Neural-network predictions for known or invented materials.

When Ni3Ge2Bi in Pmmn is calculated with ML-DFT-r2SCAN, the rigidity modulus is 40.7 GPa.

When La5Y5Sc2 in C2/m is calculated with ML-DFT-r2SCAN, the rigidity modulus is 19.5 GPa.